C2/m NbSb2(10-1) on Immm CsS(010)
functional: ML-r2SCAN+rVV10
remark: this method failed a lab check
work of separation per unit area: 0.45 J/m^2